| crystal | symmetry | case | functional | ionization energy [eV] |
|---|---|---|---|---|
| B2Te2O7 | C2/m | (40-1) surface | ML-DFT-PBEsol | 6.2 |
| YAP (YAlO3) | - | (010)-oriented surface | ML-DFT-r2SCAN | 5.7 |